{"formula": "HfZr6In5", "sg": "P2/m", "case": "(110) surface plane", "xc": "ML-RPBE", "hydrogen adsorption energy calculated with the RPBE functional [eV]": -0.90}
{"formula": "Y7Zn14Ni2Ir8", "sg": "P-43m", "case": "(100) surface plane", "xc": "ML-RPBE", "hydrogen adsorption energy calculated with the RPBE functional [eV]": -0.55}
{"formula": "NiGa2O4", "sg": "P1", "case": "(112) surface", "xc": "an ML model of the study of adsorption in HSE06+D4 (starting from r²SCAN+rVV10's structures)", "ΔE_ads of O (HSE06-D4) [eV]": 2.43}
{"formula": "Pt2AuGe", "sg": "Fm-3m", "case": "(110) surface", "xc": "an ML model of the study of adsorption in HSE06 (starting from r²SCAN+rVV10's structures)", "E_ads(S) from HSE06 [eV]": -0.82}
{"formula": "Ti2Ni3Si", "sg": "P6_3/mmc", "case": "(10-12) surface plane", "xc": "an ML model of the study of adsorption in HSE06+D4 (starting from r²SCAN's structures)", "ΔE_ads of H (HSE06-D4) [eV]": -0.96}
{"formula": "Ba2Na3PtTl2In2", "sg": "Pm", "case": "(11-2) surface", "xc": "ML-RPBE", "oxygen adsorption energy calculated with the RPBE functional [eV]": -0.74}
{"formula": "Ta2N", "sg": "P-31m", "case": "(10-12) surface", "xc": "ML-r²SCAN", "r²SCAN adsorption energy of O [eV]": -2.97}
{"formula": "FeIrNiGa", "sg": "F-43m", "case": "(110) surface plane", "xc": "ML-RPBE", "hydrogen adsorption energy calculated with the RPBE functional [eV]": -0.50}
{"formula": "Ba20OSe19", "sg": "P-1", "case": "(001) surface plane", "xc": "ML-r²SCAN", "r²SCAN adsorption energy of N [eV]": 1.11}
{"formula": "Y4CoZn", "sg": "C2/c", "case": "(110) surface", "xc": "ML-RPBE", "nitrogen adsorption energy calculated with the RPBE functional [eV]": -2.18}
{"formula": "KIn2As2", "sg": "P63/mmc", "case": "(10-10) surface", "xc": "an ML model of the study of adsorption in HSE06+D4 (starting from r²SCAN+rVV10's structures)", "ΔE_ads of O (HSE06-D4) [eV]": 0.69}
{"formula": "NiZn", "sg": "P4/mmm", "case": "(100) surface plane", "xc": "ML-RPBE", "hydrogen adsorption energy calculated with the RPBE functional [eV]": -0.41}
{"formula": "LiPrSiO4", "sg": "I-4", "case": "(100) surface plane", "xc": "ML-RPBE", "chlorine adsorption energy calculated with the RPBE functional [eV]": 0.36}
{"formula": "LiBeBi", "sg": "P6_3mc", "case": "(0001) surface plane", "xc": "an ML model of the study of adsorption in HSE06 (starting from r²SCAN's structures)", "E_ads(S) from HSE06 [eV]": -1.03}
{"formula": "GdBe3Fe29Si2Ge4", "sg": "I-43m", "case": "(310) surface plane", "xc": "an ML model of the study of adsorption in HSE06+D4 (starting from r²SCAN+rVV10's structures)", "ΔE_ads of S (HSE06-D4) [eV]": -2.85}
{"formula": "CaCo12SiGe8", "sg": "Ama2", "case": "(122) surface plane", "xc": "ML-RPBE", "oxygen adsorption energy calculated with the RPBE functional [eV]": -0.56}